# Output of a DFT surrogate for known or invented materials

| crystal | symmetry | theory | result |
|---|---|---|---|
| NbHfCo6 | P-6m2 | ML-r2SCAN | least unscreened plasma energy over polarisations 2.79 eV |
| Nb5InB2 | I4/mcm | ML-r2SCAN | width of hyperbolic range 0.000 eV |
| Sm2Cr2C3 | C2/m | ML-r2SCAN | elastic constant (C11) 237 GPa |
| Sr2Pt3AlGe4 | P-4m2 | ML-r2SCAN | reflectance (550 nm) 47.6 % |